Machine-learning estimates, not calculations

Calculations on monoclinic Cu<sub>2</sub>SiS<sub>3</sub>(010) on orthorhombic inverse perovskite Sr<sub>3</sub>SiO(100) with ML-estimated r²SCAN+rVV10 yield a work of separation per unit area of 1.8 J m-2.
Calculations on orthorhombic PtGe<sub>2</sub>(110) on orthorhombic V<sub>2</sub>MoO<sub>8</sub>(010) with ML-estimated r²SCAN+rVV10 (remark: this method failed a lab check: work of separation) yield a work of separation per unit area of 1.23 J m-2.
With ML-estimated r²SCAN+rVV10, we obtain for tetragonal Hf<sub>2</sub>Si(001) on orthorhombic Rb<sub>2</sub>P<sub>3</sub>(001) (remark: this method failed a lab check: work of separation) a work of separation per unit area of 0.53 J m-2.
With ML-estimated r²SCAN+rVV10, we obtain for Cmcm CaPtO3(110) on Fm-3m Cs2PtCl6(110) a work of separation per unit area of 0.78 J m-2.